Surrogate-model predictions

With surrogate r²SCAN+rVV10, we obtain for P4/mmm MnPt(110) on P63/mmc YSF(0001) (remark: this method failed a lab check: work of separation) a work of separation (WoS) of 1 J/m2.
With surrogate r²SCAN+rVV10, we obtain for rhombohedral MoS2(0001) with a chalcopyrite AgAlTe2(103) overlayer a work of separation (WoS) of 0.21 J/m2.
With surrogate r²SCAN+rVV10, we obtain for tetragonal PrOI(001) with a tetragonal NiF2(100) overlayer a work of separation (WoS) of 0.23 J/m2.
With surrogate r²SCAN+rVV10, we obtain for cubic Cu3NbSe4(110) with a half-Heusler DyNiSb(110) overlayer a work of separation (WoS) of 1.39 J/m2.